Machine-learning estimates for known or invented materials (not first-principles results):

We ran ML-r²SCAN+rVV10 with HSE06 band edges on a Pt(100) [Fm-3m] contact to YN(100) [Fm-3m] (remark: this method failed a lab check) and found that its electron barrier is 0.2 eV.
We ran ML-r²SCAN+rVV10 with HSE06 band edges on a CrB(111) [Cmcm] contact to La2O2S(0001) [P-3m1] (remark: this method failed a lab check) and found that its electron barrier is 1.4 eV.
We ran ML-r²SCAN+rVV10 with HSE06 band edges on a Zr(10-11) [P6_3/mmc] contact to Sc2O3(100) [Ia-3] (remark: this method failed a lab check) and found that its electron barrier is 1.0 eV.
We ran ML-r²SCAN+rVV10 with HSE06 band edges on an Ag(110) [Fm-3m] contact to BeS(110) [F-43m] (remark: this method failed a lab check) and found that its electron barrier is 1.4 eV.